Machine-learning estimates for materials that may not exist (not first-principles results)

According to ML-r2SCAN+rVV10 on a learned potential's paths, diffusion of interstitial S in Ba$_{2}$VS$_{4}$ (No. 62) (path: the easiest) has a migration barrier of 0.36 eV.
At the ML-HSE06 on a learned potential's paths level, Be migration by the interstitial mechanism in Zn3BeSe4 (I-42m) (charge: 2, path: the easiest) shows a migration barrier of 0.82 eV.
According to ML-r2SCAN on a learned potential's paths, Pd vacancy (V$_\text{Pd}$) diffusion in Pd$_{2}$Au$_{3}$GaGe$_{4}$ (No. 115) (path: the easiest) has a migration barrier of 1.24 eV.
According to ML-r2SCAN on a learned potential's paths, O migration by the vacancy mechanism in La5V3O (P63/mcm) (path: the easiest) has a migration barrier of 1.87 eV.